{"compound": "Nb2WRh", "space_group": "P4/mmm", "system": "neutral Nb vacancy", "method": "ML-r2SCAN meta-GGA", "change of the net moment by a vacancy [μB]": 0.00}
{"compound": "Sr3Fe4O9 (strontium iron oxide)", "space_group": "R3, #146", "system": "neutral vacancy on the O sublattice (V(O))", "method": "ML-r2SCAN meta-GGA", "change of the net moment by a vacancy [μB]": 0.00}
{"compound": "Ba6LiBi5O14", "space_group": "R3", "system": "neutral O vacancy", "method": "ML-r2SCAN+rVV10", "change of the net moment by a vacancy [μB]": 0.00}
{"compound": "LaBiScO2 (lanthanum bismuth scandium oxide)", "space_group": "Cmcm, #63", "system": "neutral vacancy on the O sublattice (V(O))", "method": "ML-r2SCAN meta-GGA", "change of the net moment by a vacancy [μB]": 0.00}
{"compound": "Nb5N6", "space_group": "P63/mcm", "system": "neutral N vacancy", "method": "ML-r2SCAN meta-GGA", "change of the net moment by a vacancy [μB]": 0.00}
{"compound": "CoNiPd2 intermetallic", "space_group": "P4/mmm, #123", "system": "neutral vacancy on the Co sublattice (V(Co))", "method": "ML-r2SCAN meta-GGA", "change of the net moment by a vacancy [μB]": -2.06}
{"compound": "Tm2CdRe5Ge6", "space_group": "C2/c", "system": "neutral Ge vacancy", "method": "ML-r2SCAN meta-GGA", "remark": "4f moments left out", "change of the net moment by a vacancy [μB]": 0.00}
{"compound": "W5Nb3Pt4 intermetallic", "space_group": "P2_1/m, #11", "system": "neutral vacancy on the Pt sublattice (V(Pt))", "method": "ML-r2SCAN meta-GGA", "change of the net moment by a vacancy [μB]": 0.00}